These calculated values have been blurred a little, so none is exact

Formula; Space group; Case; Functional; Remark; Migration barrier for 3D percolation [eV]
α-quartz SiO₂; P3₂21; diffusion of O-site N via O vacancies, singly positive; approximate r2SCAN meta-GGA; "r2SCAN's barrier changed by -0.33 eV from the smaller supercell to the larger, so it may not be converged in the cell's size; In r2SCAN a form with the empty site further from the guest, or the host further rearranged, lies up to 1.1 eV below the lowest compact form; The r2SCAN search in 72 sites also met a path whose top is at only about 3.4 eV"; 4.21
diamond-cubic Si; Fd3̄m; interstitial Sb (Sbᵢ) diffusion, singly positive; approximate HSE06 hybrid DFT; In r2SCAN a form with the displaced host atom further from the guest, or the host further rearranged, lies up to 0.3 eV below the lowest compact form; 0.94